Estimates, from a fitted model

# ML-estimated band gap [electron volts]; ML-estimated volume per atom [Å³]; ML-estimated characteristic Debye temperature [kelvin]; ML-estimated highest phonon frequency ω_max [wavenumbers]; ML-estimated bulk modulus [GPa]
Ta₂AlCu₃S₁₁ is 1.8, 21, 255, 519, 37.1
BaAl₂SiS₆ is 4.1, 23, 310, 604, 39.3
RbGdMgTe₃ is 2.4, 35, 158, 214, 21.9
Zn₀.₉Co₀.₁V₂O₆ (C2/m, No. 12) is 1.7, 11.2, 403, 924, 82
TlHgAs3S1.44Se4.56 (P21/c) is 1.6, 26, 149, 337, 22.8
HfO₀.₀₁N₀.₉₉Cl (R-3m, No. 166) is 3.2, 17.1, 262, 640, 55
Gd4Li4Rb2Se9 is 2.4, 26, 220, 272, 37.7
CsK₂P is 1.1, 35, 169, 164, 17.7